Q: What does ML-r2SCAN meta-GGA give for ThN2 (space group C2/m, monoclinic)?
A: The hole mass is 0.98 m₀.

Q: What does ML-r2SCAN+U give for SrCaMnTiO6 (space group P2_1, monoclinic)?
A: The hole mass is 2.82 m₀.